Q: What does ML-HSE06 give for substitutional lithium on the zinc site (LiZn) in Sm2Zn12Te9Se3S4 (#62) (remark: further charges may be stable; 4f levels left out)?
A: The (0/−) defect level above the top of the valence band is 0.1 eV.

Task: estimate the ML-r2SCAN+rVV10 with HSE06 band edges result for K vacancy in KLiCu2Te2 (C2/m) (remark: further charges may be stable).
Answer: (0/−) defect level above the top of the valence band 0.0 eV

Q: What does ML-r2SCAN with HSE06 band edges give for a nitrogen self-interstitial (N_i) in Sr(SCN)2 (#15) (remark: further charges may be stable)?
A: The (0/−) defect level above the top of the valence band is 2.4 eV.

Q: What does ML-DD-RSH-CAM give for a fluorine-site vacancy (VF) in Ga2GeO4F2 (#62) (remark: further charges may be stable)?
A: The (0/−) defect level above the top of the valence band is 6.5 eV.

Task: estimate the ML-HSE06 result for a cesium-site vacancy (VCs) in CsAuIn2O4 (#187) (remark: further charges may be stable).
Answer: (0/−) defect level above the top of the valence band 0.1 eV

Q: What does ML-HSE06 give for substitutional boron on the indium site (BIn) in AgIn2PSe2 (#119) (remark: further charges may be stable)?
A: The (0/−) defect level above the top of the valence band is 1.1 eV.

Q: What does ML-HSE06 give for substitutional zinc on the silicon site (ZnSi) in Ag2HgSiS4 (#31) (remark: further charges may be stable)?
A: The (0/−) defect level above the top of the valence band is 0.4 eV.

Task: estimate the ML-r2SCAN with HSE06 band edges result for substitutional indium on the silicon site (InSi) in Ca2SiO4 (#62) (remark: further charges may be stable).
Answer: (0/−) defect level above the top of the valence band 2.0 eV